ZnO (000$\bar{1}$) with a VRh$_3$ overlayer
functional: ML-r2SCAN with HSE06 band edges
remark: this method failed a lab check
electron barrier: 0.12 eV

InGaAs$_2$ (110) with a RhBi overlayer
functional: ML-r2SCAN with HSE06 band edges
remark: this method failed a lab check
electron barrier: 0.03 eV

Si (111) with a La$_4$Rh$_3$ overlayer, with Zn segregated at the interface
functional: ML-r2SCAN with HSE06 band edges
remark: this method failed a lab check
electron barrier: 0.39 eV

CuZn on Si(110), with segregated Zr
functional: ML-r2SCAN with HSE06 band edges
remark: this method failed a lab check
electron barrier: 0.47 eV

AlN (0001) with a VNi$_2$ overlayer
functional: ML-r2SCAN with HSE06 band edges
remark: this method failed a lab check
electron barrier: 2.93 eV

Zr2Ni on CdSe(0001)
functional: ML-r2SCAN with HSE06 band edges
remark: this method failed a lab check
electron barrier: -0.52 eV

c-BN(001) with an ErH2 overlayer
functional: ML-r2SCAN with HSE06 band edges
remark: this method failed a lab check; 4f levels left out
electron barrier: 2.96 eV

Cd$_2$SeTe (001) with a RuO$_2$ overlayer
functional: ML-r2SCAN with HSE06 band edges
remark: this method failed a lab check
electron barrier: 0.42 eV